{"compound": "Mg2In2AsPSe2", "space_group": "P-4", "method": "ML-r2SCAN+rVV10", "predicted band gap Eg [eV]": 1.47}
{"compound": "AgNiSbS3", "space_group": "P2_12_12_1", "system": "(1 0 0) slab", "method": "ML-r²SCAN", "E_vac − E_VBM [eV]": 5.39}
{"compound": "amorphous Cu56La44 oxide", "method": "ML-r2SCAN with HSE06's shift", "remark": "a learned potential made the glass; this method failed a lab check", "predicted band gap energy by the Tauc method [eV]": 3.75}
{"compound": "a-Ba0.69Zr0.23Al0.08O1.27", "method": "ML-r2SCAN+rVV10", "remark": "a learned potential made the glass", "mass density ρm [g/cm^3]": 5.27}
{"compound": "Co3Pd4Be5", "space_group": "P4/mmm", "system": "Be/Co site exchange, charge: 0", "method": "ML-r²SCAN", "formation energy of a close antisite pair [eV]": 0.09}
{"compound": "Hf5Ag24", "space_group": "P6/mmm", "method": "ML-r²SCAN", "Drude plasma frequency [eV]": 3.47}
{"compound": "junction between InAlN (In fraction 0.1875) and InAlN (In fraction 0.25) on AlN(0001)", "method": "ML-HSE06 + SOC", "remark": "this method failed a lab check", "barrier height for holes going from In0.1875Al0.8125N to In0.25Al0.75N [eV]": -0.18}
{"compound": "Be3CrN4", "space_group": "P-43m", "system": "(1 0 0) slab", "method": "ML-r²SCAN", "specific surface energy [J/m²]": 2.35}
{"compound": "YPdGe", "space_group": "Pmmn", "method": "ML-r²SCAN", "heat of formation [eV atom⁻¹]": -1.04}
{"compound": "Ba5In20Ir2Pt3", "space_group": "I4/m", "system": "In migration by the interstitial mechanism, path: the easiest", "method": "ML-r2SCAN on a learned potential's paths", "Em [eV]": 0.42}
{"compound": "ordered ZrIn0.75Al0.25", "space_group": "P4/mmm", "system": "(0 0 1) slab", "method": "ML-r²SCAN", "workfunction [eV]": 4.07}
{"compound": "CaCu3", "space_group": "Pm-3m", "system": "(2 1 1) slab", "method": "ML-r²SCAN", "workfunction [eV]": 2.91}
{"compound": "ZrO2", "space_group": "Pbca", "system": "Ta on Zr's site", "method": "ML-HSE06", "remark": "further charges may be stable", "E(+1/0) - E_VBM [eV]": 4.61}
{"compound": "ordered ZnSe0.875S0.125", "space_group": "F-43m", "system": "S-site C", "method": "ML-HSE06", "remark": "further charges may be stable", "E(0/-1) - E_VBM [eV]": 0.68}
{"compound": "Na2YScS4", "space_group": "P2_1", "method": "ML-r²SCAN", "electronic contribution to the dielectric constant from r2SCAN": 5.20}
{"compound": "CaFeO4 (calcium ferrate(VI))", "space_group": "Pnma", "method": "ML-HSE06", "predicted band gap Eg [eV]": 2.88}